Machine-learning estimates, not calculations

| Formula | Method | Work of separation [J m⁻²] |
|---|---|---|
| Pnma Ca2Sn(001) on Fm-3m LiBr(100) | ML-predicted r²SCAN+rVV10 | 0.5 |